Output of a DFT surrogate for possibly hypothetical materials (not simulated directly):

We ran ML-HSE06 + spin-orbit coupling on Hg0.625Mg0.375Se/AlAs0.6875P0.3125 on GaAs(001) (remark: this method failed a lab check) and found that its electron barrier from the first layer into the second is 1.00 eV.